Learned estimates of DFT results (not calculations)

CrPd3Ge2 in Pnma by ML-DFT-r2SCAN → shear modulus of elasticity 46 GPa
β-Ba₂TiO₄, (010) surface, from the bulk band edges by ML-DFT-HSE06 → IP 5.1 eV